A fitted model's guesses (not first-principles results)

- ZnAgSb (001) surface in P4/nmm, No. 129: ML-r²SCAN work function 4.45 eV
- Ca₂Pd₂Cd (011) surface in Immm, No. 71: ML-r²SCAN work function 3.16 eV